# ML estimates for known or invented materials (not simulated directly)

When H28C25N5O4 in P1 is calculated with ML-r2SCAN+rVV10, the hole mass is 13.5 m_e. We ran ML-r2SCAN+rVV10 on K$_4$GeRuSe$_{11}$ in P$\bar{1}$ and found that its hole mass is 4.6 m_e. When BaSbF5 in P21/c is calculated with ML-r2SCAN+U, the hole mass is 6.2 m_e. We ran ML-r2SCAN meta-GGA on TlAsF4 in P21 and found that its hole mass is 4.4 m_e. We ran ML-r2SCAN meta-GGA on HgZnP$_2$O$_7$ in C2 and found that its hole mass is 2.16 m_e. We ran ML-r2SCAN+rVV10 on HgGaBr$_4$ in P$\bar{1}$ and found that its hole mass is 3.19 m_e. When Ni13IrO14 in R-3 is calculated with ML-HSE06 hybrid DFT, the hole mass is 3.9 m_e. When Zn$_2$FeNi$_2$Ge$_2$O$_{12}$ in Cm is calculated with ML-r2SCAN+U, the hole mass is 4.0 m_e. When In2MoO6 in Pbcn is calculated with ML-r2SCAN meta-GGA, the hole mass is 4.2 m_e. We ran ML-r2SCAN+U on ordered Ga$_{0.5}$In$_{0.5}$F$_3$ in P$\bar{3}$1c and found that its hole mass is 11.0 m_e. When FrNiSbF$_6$ in P$\bar{1}$ is calculated with ML-r2SCAN+U, the hole mass is 8.6 m_e. When SrAgScSe3 in P21/m is calculated with ML-r2SCAN meta-GGA, the hole mass is 0.69 m_e. When Zn$_3$Al$_4$S$_9$ in R3m is calculated with an ML model of a calculation of effective masses (r2SCAN on HSE06's structure, without spin-orbit coupling), the mean hole mass is 1.10 mₑ. When Li$_2$RaZn(PO$_4$)$_2$ in P$\bar{3}$ is calculated with ML-r2SCAN meta-GGA, the hole mass is 3.8 m_e. When RbSiH in P2$_1$/m is calculated with ML-r2SCAN+rVV10, without spin-orbit coupling, averaged at 300 K, over all directions, the mean hole mass is 0.97 mₑ. When CaCoNpO6 in P-31c is calculated with ML-r2SCAN+U, the hole mass is 4.5 m_e. We ran ML-r2SCAN+rVV10, without spin-orbit coupling, averaged at 300 K, over all directions on YInS$_3$ in Cmc2$_1$ and found that its mean hole mass is 1.03 mₑ. We ran ML-r2SCAN meta-GGA on K$_2$TiTl$_2$F$_8$ in I$\bar{4}$m2 and found that its hole mass is 2.03 m_e. When VO(PO4) in Pm is calculated with ML-r2SCAN meta-GGA, the hole mass is 3.11 m_e. When Ba$_6$Sc$_2$Al$_4$O$_{15}$ in Cc is calculated with ML-r2SCAN meta-GGA, the hole mass is 8.8 m_e. When C18H18N4O8S2Be in P-1 is calculated with ML-r2SCAN+rVV10, the hole mass is 9.8 m_e. We ran ML-r2SCAN+U on Mn$_2$Fe$_8$B$_{14}$Ir$_7$OsO$_{48}$ in Fdd2 and found that its hole mass is 9.7 m_e. We ran ML-r2SCAN+rVV10 on CH$_8$InN in C2/c and found that its hole mass is 2.37 m_e. We ran ML-r2SCAN meta-GGA on Ti7Cr8Ag8PbS32 in P2/m and found that its hole mass is 1.02 m_e.